Estimates only: a machine-learned model predicted what each named method would give, and no value below is a calculation or measurement. Some random noise has been added.

In this work, the interfacial dopant segregation energy for Ti at an interstitial site at the buried interface of RhSi-covered Ge(001) (remark: an idealized interface) at the estimated r2SCAN level is -2.71 eV.
Here the segregation energy (dopant energy at the best interface site minus that inside the semiconductor) for Te occupying one Ge site at an interface site in the PdCu/Ge(001) stack (remark: an idealized interface) is given by estimated r2SCAN as -2.27 eV.
Within estimated r2SCAN, the segregation energy (minimum dopant energy over interface sites minus its energy within the semiconductor) for a single Zn atom replacing Si at the Zr5Ge3 (Mn5Si3 type)/Si(110) interface (remark: an idealized interface) comes to -1.8 eV.
If you need the dopant segregation energy for an interstitial N atom at an interface site in the La (fcc)/Si(111) stack (remark: an idealized interface), estimated r2SCAN gives -2.4 eV.
With exchange and correlation described by estimated r2SCAN, the solute segregation energy (energy with the dopant at its preferred interface site less that with it in the semiconductor) for a substitutional As atom at the plane of contact between Ni3Ge (Cu3Au type) and Ge(111) (remark: an idealized interface) is about -1.37 eV.
Estimated r2SCAN puts the energy of segregation (dopant at the optimal interface site minus dopant in the semiconductor) for the LuSi (CrB type)/SiGe(001) interface with the Te-on-Si substitution (remark: an idealized interface) at -0.7 eV.
